Estimated by a model fitted to DFT

hafnon, HfSiO4, fluorine in place of one oxygen atom next to a cobalt atom at an interstitial site / ML-predicted HSE06 (remark: shallow levels aren't counted) / (+4/+3) level measured from the valence band maximum 0.38 eV
3C-SiC, In_C-Cu_i complex / ML-estimated HSE06 (remark: shallow levels aren't counted) / +2/+1 level, VBM-referenced 0.51 eV
monoclinic Ga2O3, first-neighbour pair formed by N on the O sublattice and a single Al atom replacing Ga / ML-HSE06 (remark: shallow levels aren't counted) / +5/+4 level relative to the VBM 0.26 eV
α-quartz SiO2, Mg substituting for Si immediately neighbouring Sb on the Si sublattice / ML-HSE06 (remark: shallow levels aren't counted) / transition level above valence band (+2/+1) 0.21 eV
monoclinic ZrO2, one S atom in place of a host O atom next to an extra Cr atom between lattice sites / estimated HSE06 (remark: shallow levels aren't counted) / thermodynamic +1/0 level above the valence band 3.85 eV
silicon, complex of Pd at a Si site and Sb at a Si site / ML-estimated HSE06 (remark: shallow levels aren't counted) / energy of the 0/-1 transition above the valence band top 1.01 eV
2H-WSe2, Ti-on-W substitution in the first coordination shell of P at a site normally held by Se / ML-estimated HSE06 (remark: shallow levels aren't counted) / E(-1/-2) − E_VBM 0.74 eV
diamond, Cl_C-O_C complex / surrogate HSE06 (remark: shallow levels aren't counted) / thermodynamic 0/-1 level above the valence band 3.74 eV
InGaZnO4 (space group P2/m), Hf_In substitutional defect immediately neighbouring a single P atom replacing In, an ordered alloy / ML-HSE06 (remark: shallow levels aren't counted) / +3/+1 charge-state transition energy above the VBM 2.54 eV
zinc-blende InP, W atom occupying an In site paired with a F atom at an interstitial site / estimated HSE06 (remark: shallow levels aren't counted) / energy of the +1/0 transition above the valence band top 0.94 eV
bulk 2H-MoS2, H interstitial and a single In atom replacing Mo side by side / ML-estimated HSE06 (remark: shallow levels aren't counted) / transition level above valence band (0/-1) 0.03 eV
hexagonal La2O3, C on La's site next to Ta on La's site / estimated HSE06 (remark: shallow levels aren't counted) / location of ε(-1/-3) above the valence band edge 4.14 eV
wurtzite AlN (space group P63mc), one Sc atom in place of a host Al atom directly beside a single Y atom replacing Al / ML-HSE06 (remark: shallow levels aren't counted) / (0/-1) level measured from the valence band maximum 5.48 eV
wurtzite GaN, carbon substituting for gallium paired with molybdenum substituting for gallium / ML-HSE06 (remark: shallow levels aren't counted) / +2/+1 charge-state transition energy above the VBM 2.22 eV
zinc-blende SiGe, substitutional Mg on the Si sublattice next to a F_i interstitial, an ordered alloy / ML-estimated HSE06 (remark: shallow levels aren't counted) / -1/-3 thermodynamic level (from VBM) 1.07 eV
quartz-type GeO2, C_O-Y_Ge complex / estimated HSE06 (remark: shallow levels aren't counted) / 0/-1 level relative to the VBM 4.08 eV
wurtzite ZnO (space group P63mc), Li_Zn-Fe_i pair / ML-HSE06 (remark: shallow levels aren't counted) / +2/+1 ionization level above the VBM 0.97 eV
monoclinic HfO2, Nb-on-Hf substitution and Cr at an interstitial site on neighbouring sites / ML-estimated HSE06 (remark: shallow levels aren't counted) / ε(+3/+2) above the valence band maximum 2.62 eV
bromellite (BeO), hafnium replacing a beryllium atom next to a V_O vacancy / ML-estimated HSE06 (remark: shallow levels aren't counted) / ε(-3/-4) referenced to the valence band edge 9.46 eV
zinc-blende GaAs (space group F-43m), Zr at a site normally held by Ga as a nearest neighbour of substitutional Cl on the As site / ML-HSE06 (remark: shallow levels aren't counted) / transition level above valence band (+3/+1) 0.51 eV
bixbyite Sc2O3, Y on the Sc sublattice with B occupying one Sc site as its nearest neighbour / estimated HSE06 (remark: shallow levels aren't counted) / 0/-2 charge-state transition energy above the VBM 5.32 eV
MgO (space group Fm-3m), interstitial O adjacent to Nb on the Mg sublattice / surrogate HSE06 (remark: shallow levels aren't counted) / (+3/+2) level measured from the valence band maximum 2.32 eV
HfZrO4 (space group Pc), Sr on Hf's site next to interstitial Cr, an ordered alloy / surrogate HSE06 (remark: shallow levels aren't counted) / E(-3/-4) − E_VBM 5.45 eV
cubic BN, Ag_B-Ba_B pair / ML-estimated HSE06 (remark: shallow levels aren't counted) / thermodynamic charge transition level (0/-1) from the valence band 1.94 eV